To the reader: each result here is what a machine-learned model estimates the named functional would give, not a calculation or measurement. Some random noise has been added.

Based on estimated r2SCAN, the bulk-to-interface segregation energy for the MnSi/SiGe(001) heterointerface hosting the vanadium interstitial (remark: an idealized interface) is estimated at about -2.5 eV.
Modelling one Ga atom in place of a host Si atom at the interface that SiGe(001) forms with Sc (remark: an idealized interface) with estimated r2SCAN, one finds that the segregation energy (dopant energy at the best interface site minus that inside the semiconductor) is -0.5 eV.
Checked the estimated r2SCAN interfacial segregation energy (energy at the preferred interface site, taking the semiconductor interior as zero) for the Tm (hcp)/SiGe(001) interface with B substituting for Si (remark: an idealized interface) and got -0.83 eV.
According to estimated r2SCAN, the dopant segregation energy (positive if the dopant prefers the semiconductor interior to every interface site) for the H_i defect at the plane of contact between Cr and SiGe(001) (remark: an idealized interface) equals -1.44 eV.
For an interface between Mo3Si and Ge(001) containing Si on a host lattice site (remark: an idealized interface), we find the estimated r2SCAN segregation energy per dopant atom to be -0.67 eV.
System: the F interstitial at the junction of Ga and Si(110) (remark: an idealized interface); functional: estimated r2SCAN; interface segregation energy (lowest-energy interface site minus semiconductor bulk site): about -1.5 eV.
In this work, the interfacial segregation energy for interstitial F at the interface of Si(110) with an overlayer of YAu (remark: an idealized interface) at the estimated r2SCAN level is -2.05 eV.
Estimated r2SCAN predicts the best-site segregation energy (interface minus semiconductor interior) for the Ga-on-Si substitution at the interface between Re (hcp) and Si(110) (remark: an idealized interface) to be -0.90 eV.
Question: For an interstitial Zn atom where Mo3Ge (A15) meets Si(110) (remark: an idealized interface), what is the minimum segregation energy (interface minus semiconductor interior, at the most favourable site) in estimated r2SCAN? Answer: about -1.6 eV.
The entry for one H atom in an interstitial position at the boundary between Ge(001) and a film of Mo (remark: an idealized interface) records the estimated r2SCAN segregation energy (final minus initial energy as the dopant leaves the semiconductor interior for the best interface site) as -1.0 eV.
For interstitial Ti at an interface site in the Gd5Si3/Si(111) stack (remark: an idealized interface), the best-site segregation energy expected from estimated r2SCAN is about -2.10 eV.
For a substitutional As atom at the interface between Zr and Ge(001) (remark: an idealized interface), the estimated r2SCAN interface segregation energy is -1.2 eV.
For reference, the estimated r2SCAN interfacial segregation energy (energy at the preferred interface site, taking the semiconductor interior as zero) for Be on the Si sublattice at the boundary between Si(001) and a film of amorphous Zr0.6Tm0.4O1.54N0.17 (remark: an idealized interface; a learned potential made the glass) is -0.74 eV.
The estimated r2SCAN prediction for the solute segregation energy (energy with the dopant at its preferred interface site less that with it in the semiconductor) of the NiGa/Si(001) interface with one Ni atom in an interstitial position (remark: an idealized interface) is -1.59 eV.
In the estimated r2SCAN description of Mn at an interstitial site at the TiSi2/SiGe(110) interface (remark: an idealized interface), the interfacial dopant segregation energy is -2.10 eV.
Estimated r2SCAN puts the dopant segregation energy for the amorphous Zr0.9Y0.1O1.95/Si(001) interface with one Cr atom in an interstitial position (remark: an idealized interface; a learned potential made the glass) at about 0.3 eV.
For In at a site normally held by Si in the interfacial region of amorphous Mg0.8Al0.2O1.1/Si(001) (remark: an idealized interface; a learned potential made the glass), the segregation energy (final minus initial energy as the dopant leaves the semiconductor interior for the best interface site) expected from estimated r2SCAN is -0.3 eV.
